These calculated values have been blurred a little, so none is exact.

If approximate HSE06 is used for a Sn-vacancy complex (Sn_C–V_C) in diamond (carbon), the resulting binding energy (positive if they attract) (between neutral defects) is 9.69 eV.
The approximate HSE06 transition level above valence band (+2/+1) for the complex formed by As on the Ga site and Ga-site In (As_Ga–In_Ga) in cubic gallium arsenide is 0.86 eV.
Density functional theory with approximate PBE0 puts the binding energy (positive if they attract) (Y_Ca(-1) + H_i(-1) → Y_Ca–H_i(-2)) for Y on Ca's site next to interstitial H in CaF2 (Fm-3m) (remark: the host may rearrange around Y_Ca–H_i(-2); the host may rearrange around Y_Ca(-1)) at -0.2 eV.
If you need the hole barrier from the first layer into the second for an AlSb0.25As0.75/In0.0625Al0.75Ga0.1875As heterostructure (substrate: InP(001)), approximate HSE06 + spin-orbit coupling gives -0.04 eV.
